ML estimates.

With ML-r2SCAN+rVV10 with HSE06 band edges, we obtain for the Pnma SrSnO$_{3}$(001)/R3m InSe(0001) interface a conduction band offset of SrSnO$_{3}$ with respect to InSe of 0.8 eV.

Calculations on P41212 MgAs4(100) on Pm-3m BaSnO3(100) with ML-r2SCAN+rVV10 with HSE06 band edges yield a conduction band offset of MgAs$_{4}$ with respect to BaSnO$_{3}$ of 1.3 eV.

With ML-r2SCAN+rVV10 with HSE06 band edges, we obtain for the Fm$\bar{3}$m GeTe(100)/F$\bar{4}$3m AlP(110) interface a conduction band offset of GeTe with respect to AlP of -0.5 eV.

Calculations on the F$\bar{4}$3m GaN(110)/Pm$\bar{3}$m SrTiO$_{3}$(100) interface, fit 2 with ML-r2SCAN+rVV10 with HSE06 band edges yield a conduction band offset of GaN with respect to SrTiO$_{3}$ of 0.7 eV.

With ML-r2SCAN+rVV10 with HSE06 band edges, we obtain for the Pmn2$_{1}$ Cu$_{2}$HgSiS$_{4}$(010)/F$\bar{4}$3m GaAs(110) interface a conduction band offset of Cu$_{2}$HgSiS$_{4}$ with respect to GaAs of -0.3 eV.

With ML-r2SCAN+rVV10 with HSE06 band edges, we obtain for the P4$_{1}$2$_{1}$2 TeO$_{2}$(100)/Pnna GeAsSe(001) interface a conduction band offset of TeO$_{2}$ with respect to GeAsSe of 1.5 eV.

With ML-r2SCAN+rVV10 with HSE06 band edges, we obtain for the Fd$\bar{3}$m Lu$_{2}$Ti$_{2}$O$_{7}$(110)/Fd$\bar{3}$m Si(110) interface a conduction band offset of Lu$_{2}$Ti$_{2}$O$_{7}$ with respect to Si of -0.1 eV.

Calculations on P4/nmm BaHBr(001) on C2/c Nb2O5(001) with ML-r2SCAN+rVV10 with HSE06 band edges yield a conduction band offset of BaHBr with respect to Nb$_{2}$O$_{5}$ of 2.4 eV.

With ML-r2SCAN+rVV10 with HSE06 band edges, we obtain for the C2/c Al$_{2}$Ge$_{2}$O$_{7}$(100)/Fd$\bar{3}$m Y$_{2}$Ti$_{2}$O$_{7}$(100) interface a conduction band offset of Al$_{2}$Ge$_{2}$O$_{7}$ with respect to Y$_{2}$Ti$_{2}$O$_{7}$ of 0.8 eV.

With ML-r2SCAN+rVV10 with HSE06 band edges, we obtain for the Fm$\bar{3}$m CaSe(100)/C2/c Lu$_{2}$SiO$_{5}$(10$\bar{1}$) interface a conduction band offset of CaSe with respect to Lu$_{2}$SiO$_{5}$ of -0.8 eV.

Calculations on the Fd$\bar{3}$m Mg$_{2}$GeO$_{4}$(110)/Fd$\bar{3}$m Lu$_{2}$Ti$_{2}$O$_{7}$(110) interface with ML-r2SCAN+rVV10 with HSE06 band edges yield a conduction band offset of Mg$_{2}$GeO$_{4}$ with respect to Lu$_{2}$Ti$_{2}$O$_{7}$ of 0.5 eV.

Calculations on the Pnma PbBr$_{2}$(001)/R3m MoS$_{2}$(0001) interface with ML-r2SCAN+rVV10 with HSE06 band edges yield a conduction band offset of PbBr$_{2}$ with respect to MoS$_{2}$ of 1.0 eV.

With ML-r2SCAN+rVV10 with HSE06 band edges, we obtain for the Immm RbO(001)/P6$_{3}$mc ZnO(11$\bar{2}$0) interface a conduction band offset of RbO with respect to ZnO of 2.9 eV.

With ML-r2SCAN+rVV10 with HSE06 band edges, we obtain for the I4/mmm Sr$_{2}$TiO$_{4}$(001)/Pnma NaMgF$_{3}$(010) interface a conduction band offset of Sr$_{2}$TiO$_{4}$ with respect to NaMgF$_{3}$ of -2.5 eV.

With ML-r2SCAN+rVV10 with HSE06 band edges, we obtain for the P$\bar{3}$1m CaSb$_{2}$O$_{6}$(10$\bar{1}$2)/P6$_{3}$mc CdS(11$\bar{2}$0) interface a conduction band offset of CaSb$_{2}$O$_{6}$ with respect to CdS of 0.6 eV.

With ML-r2SCAN+rVV10 with HSE06 band edges, we obtain for the P2/c MgWO$_{4}$(110)/I4$_{1}$/amd ZrSiO$_{4}$(100) interface a conduction band offset of MgWO$_{4}$ with respect to ZrSiO$_{4}$ of -1.5 eV.